Properties predicted by machine learning:

crystal; symmetry; theory; result
monoclinic Na6Si2O7 (sodium pyrosilicate); P2_1/c, no. 14; ML-r2SCAN; elastic constant (C66) 38.4 GPa
monoclinic PaSbO4; Pc, no. 7; ML-r2SCAN shifted to the HSE06 gap; birefringence at long wavelengths 0.117